# Surrogate-model predictions (not first-principles results)

Calculations on bilayer RuC₂N₂S₂ with ML-r²SCAN+rVV10 (remark: this method failed a lab check) yield a separation energy per unit area of 0.249 J m-2.
Calculations on bilayer Cr₃Se₄ with ML-r²SCAN+rVV10 (remark: this method failed a lab check) yield a separation energy per unit area of 0.368 J m-2.
With ML-r²SCAN+rVV10, we obtain for bilayer AgPdP2Se6 (remark: this method failed a lab check) a separation energy per unit area of 0.297 J m-2.
With ML-r²SCAN+rVV10, we obtain for bilayer KTi2H3O3 (remark: this method failed a lab check) a separation energy per unit area of 0.408 J m-2.